Estimates, from a fitted model

# ML-estimated bandgap [electronvolts]; ML-estimated Knoop hardness [GPa]
SmZnSbTe 0.57 2.63
BaTaNSe$_{0.08}$O$_{1.92}$ 1.78 9.7
Mg$_{0.34}$Mn$_{0.66}$SiN$_{2}$ 3.71 14.5
HfS1.29Se0.71 1.64 2.43
Li3La3Te2O12 4.28 5.8
Yb$_{0.85}$Sm$_{0.15}$O 0.21 7.2
GaAs$_{0.11}$Sb$_{0.89}$ 0.64 4.48
SrHf$_{0.96}$Zr$_{0.04}$O$_{3}$ 5.98 9.4